According to ML-r2SCAN, quasi-harmonic to first order, C<sub>3</sub>Sn<sub>7</sub>Zr<sub>11</sub> in Cmcm, no. 63 has a mean linear thermal expansion coefficient at room temperature from r2SCAN of 8.7 ppm/K. According to ML-r2SCAN, Au<sub>5</sub>Si<sub>3</sub> in I4/mcm, no. 140 has a mean linear CTE at room temperature of 15.6 ppm/K. At the ML-r2SCAN, quasi-harmonic to first order level, FeNi<sub>4</sub>Pt<sub>7</sub> in P6<sub>3</sub>mc, no. 186 shows a mean linear thermal expansion coefficient at room temperature from r2SCAN of 10.1 ppm/K. According to ML-r2SCAN, quasi-harmonic to first order, CuHf<sub>2</sub> in P6/mmm, no. 191 has a mean linear thermal expansion coefficient at room temperature from r2SCAN of 8.4 ppm/K. At the ML-r2SCAN, quasi-harmonic to first order level, C<sub>4</sub>NNbTi<sub>4</sub> in I4/m, no. 87 shows a mean linear thermal expansion coefficient at room temperature from r2SCAN of 6.5 ppm/K. According to ML-r2SCAN+U, FeO<sub>3</sub>Y in P6<sub>3</sub>cm, no. 185 has a mean linear CTE at room temperature of 7.4 ppm/K. According to ML-r2SCAN, B<sub>3</sub>CIn<sub>4</sub>Zr<sub>2</sub> in P6<sub>3</sub>/mmc, no. 194 has a mean linear CTE at room temperature of 11.1 ppm/K. At the ML-r2SCAN level, Ti3NbB2O4 in Pmma shows a mean linear CTE at room temperature of 6.3 ppm/K. According to ML-r2SCAN, Ba<sub>3</sub>GeMgN<sub>4</sub> in Pnna, no. 52 has a mean linear CTE at room temperature of 11.3 ppm/K. At the ML-r2SCAN level, Mg3ScAlNi3O9 in R-3c shows a mean linear CTE at room temperature of 8.3 ppm/K. At the ML-r2SCAN, quasi-harmonic to first order level, L21 Co<sub>2</sub>GaTi shows a mean linear thermal expansion coefficient at room temperature from r2SCAN of 9.6 ppm/K. According to ML-r2SCAN, quasi-harmonic to first order, ZrNbC2 in R3m has a mean linear thermal expansion coefficient at room temperature from r2SCAN of 6.0 ppm/K. According to ML-r2SCAN, quasi-harmonic to first order, CaO<sub>2</sub>Zn in C2/c, no. 15 has a mean linear thermal expansion coefficient at room temperature from r2SCAN of 11.4 ppm/K. At the ML-r2SCAN level, SnZr in F-43m, no. 216 shows a mean linear CTE at room temperature of 5.7 ppm/K. According to ML-r2SCAN, C<sub>4</sub>Ca<sub>5</sub>Ga<sub>2</sub> in Cmce, no. 64 has a mean linear CTE at room temperature of 11.5 ppm/K. According to ML-r2SCAN, C<sub>4</sub>GaSc<sub>2</sub>V<sub>5</sub> in I4mm, no. 107 has a mean linear CTE at room temperature of 6.6 ppm/K. According to ML-r2SCAN, quasi-harmonic to first order, CdIrSe<sub>2</sub> in C2/m, no. 12 has a mean linear thermal expansion coefficient at room temperature from r2SCAN of 12.0 ppm/K. According to ML-r2SCAN, quasi-harmonic to first order, BaMn<sub>2</sub>O<sub>4</sub>Sr in Pbcn, no. 60 has a mean linear thermal expansion coefficient at room temperature from r2SCAN of 12.2 ppm/K. According to ML-r2SCAN, quasi-harmonic to first order, Ag<sub>2</sub>Ca<sub>8</sub>Pd in Cm, no. 8 has a mean linear thermal expansion coefficient at room temperature from r2SCAN of 17.5 ppm/K. At the ML-r2SCAN level, La<sub>4</sub>MgOSe<sub>6</sub> in P6<sub>3</sub>mc, no. 186 shows a mean linear CTE at room temperature of 13.4 ppm/K. According to ML-r2SCAN, AlC<sub>2</sub>Cr<sub>2</sub> in Cmmm, no. 65 has a mean linear CTE at room temperature of 7.4 ppm/K. According to ML-r2SCAN, quasi-harmonic to first order, GdO<sub>4</sub>Sb in C2/c, no. 15 has a mean linear thermal expansion coefficient at room temperature from r2SCAN of 7.6 ppm/K. According to ML-r2SCAN, quasi-harmonic to first order, HfMg<sub>4</sub>Pd<sub>15</sub> in P4/mmm, no. 123 has a mean linear thermal expansion coefficient at room temperature from r2SCAN of 13.0 ppm/K. According to ML-r2SCAN, Tm3Ti8Zn2As7N in Amm2 has a mean linear CTE at room temperature of 10.3 ppm/K. According to ML-r2SCAN, CNb<sub>2</sub>Se in P6<sub>3</sub>/mmc, no. 194 has a mean linear CTE at room temperature of 8.1 ppm/K. At the ML-r2SCAN, quasi-harmonic to first order level, FeSn2Ge in P42/mnm shows a mean linear thermal expansion coefficient at room temperature from r2SCAN of 12.9 ppm/K. According to ML-r2SCAN, K2LiVO4 in C2/m has a mean linear CTE at room temperature of 24.8 ppm/K. According to ML-r2SCAN, CoRu<sub>5</sub>Ta<sub>6</sub> in C2/m, no. 12 has a mean linear CTE at room temperature of 6.5 ppm/K. At the ML-r2SCAN level, K2Ba4Ga6Ge3 in C2 shows a mean linear CTE at room temperature of 18.7 ppm/K. According to ML-r2SCAN+rVV10, quasi-harmonic to first order, AlNY<sub>2</sub> in P6<sub>3</sub>/mmc, no. 194 has a mean linear thermal expansion coefficient at room temperature from r2SCAN of 9.9 ppm/K. At the ML-r2SCAN+rVV10 level, PdSe<sub>2</sub> in P-3m1, no. 164 shows a mean linear CTE at room temperature of 11.0 ppm/K. At the ML-r2SCAN+rVV10, quasi-harmonic to first order level, CS<sub>2</sub>Ti<sub>2</sub> in P-3m1, no. 164 shows a mean linear thermal expansion coefficient at room temperature from r2SCAN of 12.2 ppm/K.